A fitted model's guesses for possibly hypothetical materials (not simulated directly):

ML-HSE06 + SOC run on In0.5Al0.5As/InAs0.9375P0.0625 on InAs(001) finished: estimated bandgap of the second layer = 0.337 eV